Rough figures, taken from calculations and perturbed at random.

Within approximate r2SCAN+rVV10, the work of separation for Pbca ZnSb(001) on 6H SiC(10-10) comes to about 1.9 J/m2.
The approximate r²SCAN data give the grain boundary segregation free energy for Mo in Rh at 500 K as -0.1 eV.
The entry for orthorhombic Bi2TeO5(100) on a cubic Cu3TaSe4(110) substrate records the approximate r2SCAN+rVV10 with HSE06 band edges barrier height for holes going from Bi2TeO5 to Cu3TaSe4 as about -1.25 eV.
In approximate HSE06, the (+1/0) donor level below the conduction band associated with F on O's site next to Ga on Zr's site in monoclinic ZrO2 (P21/c) is about 4.8 eV.
The approximate HSE06 data give the Eb (positive if bound) for neutral defects for Al on Zn's site next to a vacancy of O in wurtzite ZnO (P63mc) as -1.00 eV.
For a system consisting of nitrogen substituted for arsenic at the interface of In0.5Al0.5As grown on In0.5Ga0.5As(001) (1.44×10¹⁴ per cm²), the approximate HSE06 shift in band alignment of In0.5Al0.5As with respect to In0.5Ga0.5As is about 0.04 eV.
